| compound | space group | system | method | result |
|---|---|---|---|---|
| Mn₃Hg₉Sb₄I₈Br₄ | P3 | - | ML-r2SCAN+rVV10, without spin-orbit coupling, averaged at 300 K | average effective mass of holes 0.98 m0 |
| Cs₃CeAc₃S₈ | R-3m | - | ML-r2SCAN+rVV10 | effective mass of holes 1.95 m0 |
| KRbAgBiCl₆ | Pc | - | ML-r2SCAN+rVV10 | effective mass of holes 1.09 m0 |
| Cs₂BaLi₃H₈N₅ | Pnma | - | ML-r2SCAN+rVV10 | effective mass of holes 5.1 m0 |
| Ac₄As₂O₃S₆ | Iba2 | - | ML-DFT (r2SCAN) | effective mass of holes 2.09 m0 |
| SrTiF6 | R-3 | - | ML-DFT (r2SCAN) | effective mass of holes 15.0 m0 |
| MnCrAg2SnCl8 | P3 | - | ML-r2SCAN+U+rVV10 | effective mass of holes 3.15 m0 |
| KSrRhH6 | F-43m | - | ML-DFT (r2SCAN) | effective mass of holes 32.4 m0 |
| BaGe2Xe5F22 | Fmmm | - | ML-DFT (r2SCAN) | effective mass of holes 4.7 m0 |
| ruthenium(III) bromide (RuBr₃) | Pmmn | - | ML-r2SCAN+rVV10 | effective mass of holes 3.9 m0 |
| C16H19ClO2S | P-1 | - | ML-r2SCAN+rVV10 | effective mass of holes 11.2 m0 |
| Er5Cr5Te3S2O30 | Pmc21 | - | ML-r2SCAN+U | effective mass of holes 13.7 m0 |
| Bi₂SSe₂ | Fddd | carriers: holes | ML-HSE06 with spin-orbit coupling where it matters, averaged at 300 K, over all directions | HSE06 mean hole effective mass m_h* 0.40 m0 |
| Rb2KAgO2 | C2 | - | ML-DFT (r2SCAN) | effective mass of holes 7.0 m0 |
| Li₂HfZnHgCl₁₀ | P2₁/c | - | ML-r2SCAN+rVV10 | effective mass of holes 3.9 m0 |
| NiGeV2O8 | P-3m1 | - | ML-r2SCAN+U | effective mass of holes 2.58 m0 |
| GdRuO3 | Pnma | - | ML-r2SCAN+U | effective mass of holes 2.92 m0 |
| Tl₃YBi₂S₆ | C2/m | - | ML-r2SCAN+rVV10 | effective mass of holes 0.42 m0 |
| BaAlIrO₆ | P312 | - | ML-DFT (r2SCAN) | effective mass of holes 5.5 m0 |
| GdAlZnO₄ | P6₃mc | - | ML-r2SCAN+U | effective mass of holes 2.85 m0 |
| EuPSe₃ | P2₁/c | - | ML-HSE06 with spin-orbit coupling where it matters, averaged at 300 K, over all directions | HSE06 mean hole effective mass m_h* 12.2 m0 |
| LiAlSiTeSe2S | C222 | - | ML-r2SCAN+rVV10 | effective mass of holes 0.94 m0 |
| BeAl₂GeN₄ | I-42m | - | ML-DFT (r2SCAN) | effective mass of holes 1.19 m0 |
| (ClO₂)BF₄ | P2₁/m | - | ML-r2SCAN+rVV10 | effective mass of holes 17.8 m0 |